Machine-learning estimates for real and hypothetical materials.

According to ML-HSE06 on a learned potential's paths, sulfur vacancy migration in B3 magnesium monosulfide (ion charge: -2, path: the easiest) has a diffusion barrier of 1.41 eV.
According to ML-r2SCAN, quasi-harmonic to first order, Ca4Na4KSb4O16F (I-4, no. 82) has a r²SCAN orientation-averaged coefficient of linear thermal expansion at 300 K of 15.9 ppm/K.
According to ML-DFT (r2SCAN), a dilute Al impurity in Sc (scandium) (P63/mmc, no. 194) has a solution energy relative to the elemental solute of -1.02 eV.
At the ML-r2SCAN+rVV10 with HSE06 band edges level, the Cd(0001)–LaOBr(001) (matlockite type) interface shows a φ_Bn of 1.22 eV.
According to ML-DFT (PBEsol), IrScBiO6 (P2, no. 3) has an electrical resistivity at 300 K of 95 uOhm cm.
According to ML-DFT (r2SCAN), AlIn31N32 (Pm-3m, no. 221) has a rigidity modulus of 106 GPa.
At the ML-hybrid DFT (HSE06) level, Mn2ZnHf3O9 (Cm, no. 8) shows an estimated band gap of 3.92 eV.
According to ML-DFT (r2SCAN), the (0001) surface plane of Ni3FeZr2 (R-3m, no. 166) has an E_vac − E_F of 3.43 eV.